Q: What does ML-r2SCAN give for FeCoNiIrPt2 (Cmmm)?
A: The plasma frequency is 4.63 eV.

Q: What does ML-r2SCAN+rVV10 give for Zr₂Hg₂Te₂WSe₄ (Cm)?
A: The plasma frequency is 1.00 eV.

Q: What does ML-r2SCAN give for Hf15Mn3B2P7 (Pnma)?
A: The plasma frequency is 1.63 eV.

Q: What does ML-r2SCAN give for Ag₄MgRh₂Pd (R-3m)?
A: The plasma frequency is 4.78 eV.

Task: estimate the ML-r2SCAN result for PtGaAl4 (P4/nbm).
Answer: plasma frequency 5.82 eV

Q: What does ML-r2SCAN give for Ga₆SnAs₂S₃ (I4/mcm)?
A: The plasma frequency is 2.31 eV.

Q: What does ML-r2SCAN give for Pr3ErTi4 (P4/mmm)?
A: The plasma energy in r2SCAN is 2.55 eV.

Task: estimate the ML-r2SCAN result for Sr3Ni4As2 (C2/m).
Answer: plasma frequency 2.80 eV